crystal  functional  remark  work of separation [J/m²]
Ir(100) deposited on AgYTe2(101)  ML-r²SCAN+rVV10  this method failed a lab check  2.63
Ti2InN(0001) deposited on Ba2ZnN2(101), lattice match 3  ML-r²SCAN+rVV10  this method failed a lab check  1.49
ZrSiS(001) deposited on KCl(100)  ML-r²SCAN+rVV10  this method failed a lab check  0.23
Rh(111) deposited on BeTe(110)  ML-r²SCAN+rVV10  this method failed a lab check  2.03
Ca(110) deposited on ScB12(110)  ML-r²SCAN+rVV10  this method failed a lab check  2.97
TiSi2(001) (Cmcm) deposited on BaMoO4(101)  ML-r²SCAN+rVV10  this method failed a lab check  0.62
Ag(100) deposited on Fe3O4(100)  ML-r²SCAN+rVV10  this method failed a lab check  1.31
P2/c ScTaO4(010) on I4/mmm SrO2(001)  ML-r²SCAN+rVV10  this method failed a lab check  0.76